Neural-network predictions for real and hypothetical materials (not calculations).

olivine-type LiCdPO$_4$
functional: ML-r2SCAN
m$_e$*: 0.48 m_0